According to ML-HSE06 hybrid DFT, rhombohedral Y<sub>2</sub>Bi<sub>12</sub>GaIrO<sub>24</sub> (R-3) has an estimated band gap of 2.5 eV.